A fitted model's guesses for possibly hypothetical materials (not first-principles results):

I replacing S in sodium gallium sulfide NaGa5S8 in P-4 was studied in ML-r²SCAN+rVV10 with HSE06 band edges (remark: further charges may be stable), where its (+1/0) level relative to the valence band maximum equals 2.50 eV.

Within ML-DD-RSH-CAM, Ti replacing Al in calcium aluminum nitride Ca3Al2N4 in C2/c (remark: further charges may be stable) is found to have a (+1/0) level relative to the valence band maximum of 3.34 eV.

Within ML-r²SCAN with HSE06 band edges, Zr replacing Ba in barium oxide BaO in P63/mmc (remark: further charges may be stable) is found to have a (+1/0) level relative to the valence band maximum of 3.71 eV.

A H interstitial defect in ordered Hf0.5Ti0.5O2 in I41/a was studied in ML-r²SCAN with HSE06 band edges (remark: further charges may be stable), where its (+1/0) level relative to the valence band maximum equals 3.83 eV.

S replacing Zr in potassium zirconium oxide K4ZrO4 in P-1 was studied in ML-DD-RSH-CAM (remark: further charges may be stable), where its (+1/0) level relative to the valence band maximum equals 3.02 eV.

Within ML-r²SCAN with HSE06 band edges, Rh on Cu's site in Cu2CdSiS4 in Pmn21 (remark: further charges may be stable) is found to have a (+1/0) level relative to the valence band maximum of 0.72 eV.

Within ML-r²SCAN with HSE06 band edges, N replacing O in MgAlPO in P2 (remark: further charges may be stable) is found to have a (+1/0) level relative to the valence band maximum of 0.12 eV.

Within ML-DFT-HSE06, As replacing S in ordered CdTe0.25S0.75 in R3m (remark: further charges may be stable) is found to have a (+1/0) level relative to the valence band maximum of 0.01 eV.

A Li interstitial defect in Pd3P2S8 in P-3m1 was studied in ML-DFT-HSE06 (remark: further charges may be stable), where its (+1/0) level relative to the valence band maximum equals 2.21 eV.

N replacing As in calcium gallium arsenide CaGa2As2 in R-3m was studied in ML-DD-RSH-CAM (remark: further charges may be stable), where its (+1/0) level relative to the valence band maximum equals 0.01 eV.

A H interstitial defect in francium platinum sulfide FrPt2S3 in R-3m was studied in ML-DFT-HSE06 (remark: further charges may be stable), where its (+1/0) level relative to the valence band maximum equals 1.14 eV.

Within ML-r²SCAN with HSE06 band edges, Ba replacing Cs in CsTa3O6(SeO3)2 in P-3m1 (remark: further charges may be stable) is found to have a (+1/0) level relative to the valence band maximum of 4.13 eV.